# Approximate values from a learned model for real and hypothetical materials (not calculations)

ML-r2SCAN+rVV10 run on Zn₂Ca₂BaSe₇ (space group Pca2₁, #29) finished: vibrational free energy at 50 K = 24 meV atom⁻¹
ML-r²SCAN run on Co₃Rh₂Ge (space group P-3m1, #164) finished: vibrational free energy at 50 K = 33 meV atom⁻¹
ML-r²SCAN run on SrTiAs₂O₈ (space group C2/m, #12) finished: vibrational free energy at 50 K = 73 meV atom⁻¹
ML-r²SCAN run on CuK₂P (space group Cmcm, #63) finished: vibrational free energy at 50 K = 26 meV atom⁻¹
ML-r2SCAN+U+rVV10 run on LiAgMnCl4 (space group I-4) finished: vibrational free energy at 50 K = 30 meV atom⁻¹
ML-r²SCAN run on CrIr₂ (space group P2₁/m, #11) finished: vibrational free energy at 50 K = 33 meV atom⁻¹
ML-r2SCAN+rVV10 run on CaGeSe₂ (space group Pmc2₁, #26) finished: vibrational free energy at 50 K = 25 meV atom⁻¹
ML-r²SCAN run on YLiAs₂O₇ (space group P2₁, #4) finished: vibrational free energy at 50 K = 75 meV atom⁻¹